{"compound": "junction between SrGeO3 and PbHf0.25Ti0.75O3 on a (001) K0.5Na0.5Ta0.25Nb0.75O3 substrate", "method": "an ML model of a dielectric-dependent hybrid with spin–orbit coupling", "remark": "this method failed a lab check", "hole barrier from SrGeO3 into PbHf0.25Ti0.75O3 [eV]": -0.95}
{"compound": "junction between β-AlGaO3 and β-AlIn0.25Ga0.75O3 on a (001) β-Al1.25In0.25Ga0.5O3 substrate", "method": "an ML model of a dielectric-dependent hybrid with spin–orbit coupling", "remark": "this method failed a lab check", "hole barrier from β-AlGaO3 into β-AlIn0.25Ga0.75O3 [eV]": 0.00}
{"compound": "junction between Sr0.5Pb0.5Hf0.75Sn0.25O3 and SrHfO3 on a (001) PbHfO3 substrate", "method": "an ML model of a dielectric-dependent hybrid with spin–orbit coupling", "remark": "this method failed a lab check", "hole barrier from Sr0.5Pb0.5Hf0.75Sn0.25O3 into SrHfO3 [eV]": 1.10}
{"compound": "junction between NaTa0.5Sb0.5O3 and BaSn0.25Ti0.75O3 on a (001) LaSc0.75In0.25O3 substrate", "method": "an ML model of a dielectric-dependent hybrid with spin–orbit coupling", "remark": "this method failed a lab check", "hole barrier from NaTa0.5Sb0.5O3 into BaSn0.25Ti0.75O3 [eV]": -0.38}
{"compound": "junction between β-Al1.25In0.5Ga0.25O3 and β-Al0.75In0.25GaO3 on a (010) β-Ga2O3 substrate", "method": "an ML model of a dielectric-dependent hybrid with spin–orbit coupling", "remark": "this method failed a lab check", "hole barrier from β-Al1.25In0.5Ga0.25O3 into β-Al0.75In0.25GaO3 [eV]": -0.16}
{"compound": "junction between BiScO3 and AgTa0.25Sb0.75O3 on a (001) SrSnO3 substrate", "method": "an ML model of a dielectric-dependent hybrid with spin–orbit coupling", "remark": "this method failed a lab check", "hole barrier from BiScO3 into AgTa0.25Sb0.75O3 [eV]": 0.21}
{"compound": "CaHfO3/BiGaO3 on La0.5Bi0.5ScO3(001)", "method": "an ML model of a dielectric-dependent hybrid with spin–orbit coupling", "remark": "this method failed a lab check", "hole barrier from CaHfO3 into BiGaO3 [eV]": -1.30}
{"compound": "junction between KTaO3 and Sr0.5Ca0.5SnO3 on a (001) La0.5Y0.5ScO3 substrate", "method": "an ML model of a dielectric-dependent hybrid with spin–orbit coupling", "remark": "this method failed a lab check", "hole barrier from KTaO3 into Sr0.5Ca0.5SnO3 [eV]": 0.55}
{"compound": "junction between β-Al1.25In0.25Ga0.5O3 and β-Al1.5Ga0.5O3 on a (010) β-Al0.75Ga1.25O3 substrate", "method": "an ML model of a dielectric-dependent hybrid with spin–orbit coupling", "remark": "this method failed a lab check", "hole barrier from β-Al1.25In0.25Ga0.5O3 into β-Al1.5Ga0.5O3 [eV]": 0.00}
{"compound": "junction between KTaO3 and Sr0.5Ca0.5Sn0.25Ti0.75O3 on a (001) CaZr0.5Ge0.5O3 substrate", "method": "an ML model of a dielectric-dependent hybrid with spin–orbit coupling", "remark": "this method failed a lab check", "hole barrier from KTaO3 into Sr0.5Ca0.5Sn0.25Ti0.75O3 [eV]": -0.12}
{"compound": "junction between La0.5Y0.5Al0.75Sc0.25O3 and AgTaO3 on a (001) LSAT substrate", "method": "an ML model of a dielectric-dependent hybrid with spin–orbit coupling", "remark": "this method failed a lab check", "hole barrier from La0.5Y0.5Al0.75Sc0.25O3 into AgTaO3 [eV]": -0.92}
{"compound": "β-In0.5Ga1.5O3/β-Al0.25Ga1.75O3 on β-Ga2O3(001)", "method": "an ML model of a dielectric-dependent hybrid with spin–orbit coupling", "remark": "this method failed a lab check", "hole barrier from β-In0.5Ga1.5O3 into β-Al0.25Ga1.75O3 [eV]": 0.11}